Surrogate-model predictions:

* interface of β-Ga1.5In0.5O3 with β-Al1.5In0.25Ga0.25O3 on β-Ga2O3(010): an ML model of a dielectric-dependent hybrid + SOC (remark: this method failed a lab check) hole barrier from the first layer into the second 0.22 eV
* ML WSSe (S side down) contacted by Ru(10-11): ML-r2SCAN+rVV10 with HSE06 band edges (remark: this method failed a lab check) electron barrier 0.74 eV
* MgSc2O4 (space group No. 2): ML-r2SCAN+U mean electron mass 1.46 m_e
* NaCoPtO4 (space group Imma), at 300 K: ML-DFT-r2SCAN isotopically pure lattice thermal conductivity 28.9 W/(m K)
* Ca3In6C3S2O4(20-1) (space group No. 4): ML-DFT-r2SCAN ionization energy 4.57 eV
* Ca15Ge9O32 (space group No. 1): ML-DFT-r2SCAN (remark: without LO-TO splitting) top optical phonon 840 cm-1
* BaCaZnP2 (space group Cmc21), at 300 K: ML-r2SCAN+rVV10 isotopically pure lattice thermal conductivity 2.64 W/(m K)
* amorphous Al55Se45 oxynitride with 39% N: an ML model of a learned potential density 3.67 g/cm³
* K4CdSF4 (space group No. 139): ML-r2SCAN and HSE06 electronic permittivity 2.62
* NaLiMgBeSb2 (space group No. 194), germanium on the antimony site (Ge_Sb): ML-DD-RSH-CAM (remark: further charges may be stable) transition level above valence band (+1/0) 0.01 eV
* Pm-3m LaAlO3(110) on a R-3m SrCN2(01-12) substrate, lattice match 2: ML-r2SCAN+rVV10 with HSE06 band edges valence offset (film less substrate) -0.79 eV
* Hf2Ti3Al5N8 (space group Cm), (010) surface: an ML model of the study of adsorption in HSE06+D4 (starting from r2SCAN's structures) adsorption energy of H by HSE06+D4 -0.97 eV
* BeSnAsP(010) (space group No. 9): ML-DFT-r2SCAN ionization energy 5.29 eV
* NiAg2Zn3 (space group No. 65), neutral nickel-site vacancy (V_Ni), nickel-rich environment: ML-DFT-r2SCAN defect formation energy 0.75 eV
* Sr3Ge4Si2 (space group No. 12): ML-DFT-r2SCAN plasma frequency 3.12 eV
* LiCaMgGeN3 (space group No. 12): ML-DFT-r2SCAN mean lattice thermal conductivity with one isotope of each element at 300 K by the Boltzmann equation in r2SCAN 5.4 W/(m K)